Y<sub>2</sub>MnBBi (space group C2, No. 5) by ML-r2SCAN+rVV10 => density 6.92 g/cm³
Zn<sub>10</sub>Ga<sub>2</sub>Co<sub>9</sub> (space group I4/m, No. 87) by ML-r²SCAN => cohesive energy 2.99 eV/atom
SrNa<sub>2</sub>SiF<sub>8</sub> (space group P2/m, No. 10) by ML-r²SCAN => r2SCAN gap without the coupling 7.57 eV
HgAu<sub>4</sub>Si<sub>2</sub>S<sub>7</sub> (space group Cc, No. 9) by ML-r²SCAN => cohesive energy 3.52 eV/atom
Ruddlesden–Popper Sr<sub>4</sub>Ti<sub>3</sub>O<sub>10</sub> by ML-HSE => refractive index 2.17
Sr<sub>2</sub>PaMn<sub>3</sub>Ni<sub>6</sub>S<sub>22</sub> (space group P-1, No. 2), 300 K by ML-r2SCAN+rVV10 => isochoric heat capacity 2.00 MJ/(m³ K)
B<sub>7</sub>H<sub>7</sub>NS<sub>4</sub> (space group Pna2<sub>1</sub>, No. 33) by ML-r2SCAN+rVV10 => distance to the next valence band 0.001 eV
ZnNi2Bi (space group R3m) by ML-r2SCAN+rVV10 => volume 16.2 Å³ per atom
Tl<sub>2</sub>Ti<sub>3</sub>O<sub>8</sub> (space group P4bm, No. 100) by ML-r2SCAN+U => estimated gap slope with log volume 0.62 eV
(0001)-oriented Fr<sub>2</sub>NaAl<sub>3</sub>F<sub>12</sub> surface (space group R-3m, No. 166) by ML-r²SCAN => tensile surface stress averaged over directions -0.14 N/m
ZrMnPt<sub>2</sub> (space group I-4m2, No. 119) by ML-r²SCAN => states at the Fermi level 0.443 per eV per atom
CoTiO4 (space group I41md) by ML-r2SCAN+U => highest phonon frequency 801 cm-1